Estimates, from a fitted model

For each compound: ML-estimated formation enthalpy per atom [eV/atom]; ML-estimated coefficient of linear thermal expansion [10⁻⁶/K]; ML-estimated Young's modulus [GPa]; ML-estimated thermal conductivity [W m⁻¹ K⁻¹]
SrYb₂P₂H₆O₁₂ | -2.44 10.2 104 2.7
NaHoH₄ | -0.51 22.6 71 3.5
YFe₂AsP₂ | -0.86 12.3 201 3.8
RbEr₃CuCl₉ | -2.29 21.7 33.0 0.75
PrH3 | -0.60 14.5 112 4.6
Cs₂RbErCl₆ | -2.50 31.9 23.0 0.69
VCr₂ | -0.01 7.2 228 41
YRu₂ | -0.26 9.0 120 14
K₂H₂N₂O₅ | -0.89 39.5 19.6 1.3
PCl5 | -0.75 33.6 11.5 1.2
RbHgBr₃ | -1.19 31.5 22.2 0.38
KSe | -1.10 32.3 22.5 1.1
RbCd₀.₅Hg₀.₅Cl₃ | -1.59 22.6 31.3 0.71
SmGaO₃ | -3.09 9.3 232 6.1
KTiAlH₂O₅ | -2.50 13.1 107 2.2
CsO₃ | -0.68 39.8 16.8 0.8